Surrogate-model predictions

Crystal  Method  W_sep [J/m^2]
P-3m1 Ni2In3(01-11) on P63/mmc NbSe2(0001)  ML-predicted r2SCAN+rVV10  1.16